Surrogate-model predictions for real and hypothetical materials

ML-r²SCAN+rVV10 predicts that Zn3IrTe5 (space group I-4, no. 82) has a Young's modulus of 49.4 GPa.
ML-r²SCAN gives SnMnY2 (space group P4/mmm, no. 123) an ωp,min of 2.51 eV.
ML-r²SCAN predicts that Au18Pd7Sn3Zn2Nb7 (space group P4/mmm, no. 123) has an interband imaginary permittivity ε″ at 2 eV of 18.6.
ML-r²SCAN gives Ba2BiNbO6 (space group Cmc21) a k²_max (thickness-shear mode) of 4.6 %.